A fitted model's guesses for real and hypothetical materials

Pt5Mg2Ge (#55), (010) facet by ML-DFT (r2SCAN) → surface energy per unit area 1.73 J m-2
AgNiBa6 (#163), (10-12) facet by ML-DFT (r2SCAN) → surface energy per unit area 0.35 J m-2